# Learned estimates of DFT results (not simulated directly)

WOBr2 (P42/mmc) by ML-r2SCAN+rVV10 -> estimated band gap 0.00 eV
Al10Ni2La (Cmcm) by ML-r2SCAN -> estimated band gap 0.00 eV
Mg4Sc2N (P-3m1) by ML-r2SCAN -> estimated band gap 0.00 eV
C4H3N5 (P21/c) by ML-r2SCAN -> estimated band gap 3.27 eV